We used a machine-learned model to estimate what the named method would give for every value below; these are not calculations or measurements. Some random noise has been added.

In the case of a single Ta interstitial added to the dopant-decorated vacancy Be4V in Ge (Fd-3m) (remark: all defects neutral), the incremental interstitial binding energy from ML-predicted HSE06 is about 2.6 eV.
Note on the Pd(001)/W-ended W2B(001) (CuAl2 structure) interface with 4.9e14 Mg atoms per square centimetre (remark: this method has passed no lab check, and failed one on pairs that react): relaxed separation energy per unit area with ML-predicted r2SCAN+rVV10 is 4.81 J/m².
Estimated impurity-modified work of separation for a layer of Ga(010) on a substrate of molybdenum disilicide-type WSi2(101) with 9.9 atoms of H per square nanometre sandwiched between them (remark: this method has passed no lab check, and failed one on pairs that react) (ML-predicted r2SCAN+rVV10): 1.34 J/m2.
In ML-predicted HSE06, the association energy (energy released on pairing, with all species neutral) associated with a complex of one N atom in place of a host O atom and a single Cu interstitial at nearest-neighbour separation in polar orthorhombic HfO2 is 4.1 eV.
The segregation energy (best interface site versus semiconductor bulk, negative values favour pile-up) obtained with ML-predicted r2SCAN for Zr5Ge3 on Ge(110) with the Cu interstitial at the interface (remark: an idealized interface) is -1.7 eV.
Going by ML-predicted HSE06, the neutral-pair binding energy for the Se-on-Ge substitution in the first coordination shell of Ag at a site normally held by Ge in Ge (Fd-3m) should be 1.9 eV.
For Au at an interstitial site next to Re substituting for Si in SiGe (F-43m), we find the ML-predicted HSE06 neutral-pair binding energy to be 1.17 eV.
Q: What is the ML-predicted HSE06 association energy (energy released on pairing, with all species neutral) for Ag at a site normally held by Ti and an extra Ni atom between lattice sites side by side in anatase TiO2? A: 4.01 eV.
The defect binding energy (pair and separate parts all uncharged, positive means bound) that ML-predicted HSE06 assigns to Mn at a site normally held by Si next to vanadium at an interstitial site in SiGe, ordered as zinc blende (the real alloy is random) is about 2.69 eV.
Method: ML-predicted r2SCAN; property: best-site segregation energy (interface minus semiconductor interior); structure: Sb occupying one Ge site at the RhGe/Ge(001) interface (remark: an idealized interface); value: -1.4 eV.
If you need the neutral binding energy (referenced to the two isolated neutral defects, positive if pairing is favoured) for the first-neighbour pair formed by a substitutional Na atom and the Li interstitial in germanium, ML-predicted HSE06 gives 1.86 eV.
For reference, the ML-predicted HSE06 pair stabilization energy (energy saved by combining two neutral defects into a neutral complex) for zinc-blende ZnS with interstitial Li sitting right next to one O atom in an interstitial position is 2.77 eV.
In the case of interstitial vanadium bound to a complex of one vacancy and one N on adjoining lattice sites in silicon, the incremental binding energy (separate cluster and interstitial minus the combined complex, all neutral) from ML-predicted HSE06 is 3.1 eV.
We consider germanium with the Ag_i defect sitting right next to F on the Ge sublattice, for which the ML-predicted HSE06 defect-pair binding energy (all species neutral, positive for attraction) is 2.2 eV.
Modelling the Rh/Ge(110) interface with one C atom in an interstitial position (remark: an idealized interface) with ML-predicted r2SCAN, one finds that the interface segregation energy (lowest-energy interface site minus semiconductor bulk site) is -2.4 eV.
The value we adopt for the ML-predicted r2SCAN+rVV10 relaxed work of separation (cost per unit area of detaching the film, with the impurity on the more favourable face) of an overlayer of Al(111) on TiSi-ended Mn5Si3-type Ti5Si3(0001) with 0.57 ML of F at the buried interface (remark: this method has passed no lab check, and failed one on pairs that react) is 1.40 J/m2.
The ML-predicted HSE06 functional places the neutral complex binding energy for the In_Ge substitutional defect as a nearest neighbour of the H_Ge substitutional defect in SiGe, ordered as zinc blende (the real alloy is random) at 1.0 eV.
